{"compound": "amorphous La–Si–Zr–O–N (17.8 at.% La, 15.8 at.% Si, 5 at.% Zr, 47.2 at.% O and 14.1 at.% N)", "method": "ML-r2SCAN meta-GGA", "remark": "a learned potential made the glass", "formation energy [eV/atom]": -2.93}
{"compound": "a-SiO2 with a Be3Tc overlayer", "method": "ML-r2SCAN meta-GGA", "remark": "a learned potential made the glass; this method failed a lab check", "effective work function [eV]": 3.90}